| Compound | Method | Remark | Young's modulus E [GPa] |
|---|---|---|---|
| amorphous Si38Y34Al23Ba5 oxynitride with 17% N | ML-r²SCAN+rVV10 | a learned potential made the glass | 107 |
| a-ZrO2-Al2O3-TiO2 (36.9 mol% TiO2 and 19 mol% Al2O3, balance ZrO2) | ML-r²SCAN+rVV10 | a learned potential made the glass | 138 |
| amorphous Ni86Al11Ta3 alloy | ML-DFT-r2SCAN | a learned potential made the glass; the modulus is about 15% above a fully relaxed glass's | 130 |
| a-Al0.56Si0.44OxNy (N/(N+O) = 0.49) | ML-r²SCAN+rVV10 | a learned potential made the glass | 186 |
| amorphous Al2O3/La2O3-doped HfO2 (19.1 mol% Al2O3 and 4.3 mol% La2O3) | ML-r²SCAN+rVV10 | a learned potential made the glass | 144 |
| amorphous S12Se88 | ML-r²SCAN+rVV10 | a learned potential made the glass | 11 |
| a-Se58Ge21S21 | ML-r²SCAN+rVV10 | a learned potential made the glass | 12 |
| amorphous Ni49Mg27Al24 oxide | ML-r²SCAN+rVV10 | a learned potential made the glass | 118 |